compound, symmetry, functional, r2SCAN band gap without spin-orbit coupling [eV]
C2H5O5Cr, P2, ML-r²SCAN, 3.28
ordered Al0.4Ga0.6Se, C2/c, ML-r²SCAN, 1.77
Zn4B6O12Se, P-3m1, ML-r²SCAN, 4.94
CuSr2O2Cl, R-3m, ML-r²SCAN, 2.97